{"formula": "Ca5Sb2OS", "sg": "P4/mmm, No. 123", "xc": "ML-r²SCAN + spin-orbit coupling", "spin splitting of the conduction band [meV]": 0.0}
{"formula": "BaNiC2", "sg": "Amm2, No. 38", "xc": "ML-r2SCAN", "mean sound velocity v_m [km s⁻¹]": 3.45}
{"formula": "Mg3P2O8", "sg": "R-3m", "xc": "ML-HSE06", "below-bandgap Fresnel reflectance": 0.0561}
{"formula": "Y2Al7GePt5", "sg": "Cm", "xc": "ML-r2SCAN", "root-mean-square Fermi velocity [×10⁵ m/s]": 6.10}
{"formula": "Ca2ZnPdO6", "sg": "P21/c, No. 14", "xc": "ML-r2SCAN", "imaginary part of the interband dielectric function at 2 eV": 4.27}
{"formula": "Mn2WO4", "sg": "P21/c, No. 14", "case": "at 300 K", "xc": "ML-r2SCAN", "50% thermal conductivity accumulation frequency [1/cm]": 52.0}
{"formula": "Cr2Ni2Ru5", "sg": "Cm, No. 8", "xc": "ML-r2SCAN", "imaginary part of the interband dielectric function at 0.5 eV": 154}
{"formula": "K12Ra7Am4NiO24", "sg": "C2, No. 5", "xc": "ML-r2SCAN", "bulk modulus [GPa]": 55}
{"formula": "La6Mn2FeSi10Ag12Ge3", "sg": "R3m", "xc": "ML-r2SCAN", "DOS at E_F with SOC [per eV per atom]": 0.341}
{"formula": "SrAc2MgGa2O8", "sg": "I-4", "xc": "ML-r²SCAN shifted to the HSE06 gap", "photon energy at which the direct absorption coefficient reaches 1 μm⁻¹ [eV]": 5.53}
{"formula": "Y13Gd3O24", "sg": "Pmc21, No. 26", "xc": "ML-r²SCAN and HSE06", "maximum k_t² [%]": 0.07}
{"formula": "HfInRh6", "sg": "P-62m", "xc": "ML-r2SCAN", "atomization energy per atom [eV per atom]": 5.63}